Estimates from a network trained on simulations for materials that may not exist

With ML-r2SCAN+rVV10, we obtain for 1L SnO/AuIn₂ (111) an energy per unit area to separate the interface into unrelaxed slabs of 0.44 J/m².
Calculations on 1L ZrNCl/PdTe₂ with ML-r2SCAN+rVV10 yield an energy per unit area to separate the interface into unrelaxed slabs of 0.20 J/m².